Compound	Symmetry	Case	Method	Result
Al4SiSe8	No. 216	at 300 K	ML-r²SCAN	lattice thermal conductivity κ_pure of isotopically pure material 3.9 W/m·K
SrMg2As2	P2/m	-	ML-r²SCAN	direction-averaged phonon thermal conductivity of the isotopically pure crystal at 300 K from the Boltzmann transport equation with r2SCAN 5.6 W/m·K
SbSiTe3	P-31m	at 300 K	ML-r2SCAN+rVV10	lattice thermal conductivity κ_pure of isotopically pure material 2.17 W/m·K
YI3O9	No. 14	-	ML-r²SCAN	direction-averaged phonon thermal conductivity of the isotopically pure crystal at 300 K from the Boltzmann transport equation with r2SCAN 1.30 W/m·K